Machine-learning estimates for known or invented materials

The (010) surface of CdZn4O5 in Amm2 (from the bulk band edges) was studied in ML-HSE06, where its ionization potential equals 6.58 eV.